Properties predicted by machine learning for materials that may not exist (not calculations):

O migration by the vacancy mechanism in La2O3 [P-421c] (charge: -2, path: the easiest) was studied in ML-r2SCAN on a learned potential's paths, where its diffusion barrier equals 0.5 eV.
V_Al migration in Al2Sc [Cmmm] (path: the easiest) was studied in ML-r2SCAN on a learned potential's paths, where its diffusion barrier equals 0.7 eV.
Within ML-r2SCAN on a learned potential's paths, Cu_i diffusion in Cu3NbS4 [I-42m] (path: the easiest) is found to have a diffusion barrier of 0.1 eV.
V_Au migration in Au8RhSc3 [R3m] (path: the easiest) was studied in ML-r2SCAN on a learned potential's paths, where its diffusion barrier equals 0.5 eV.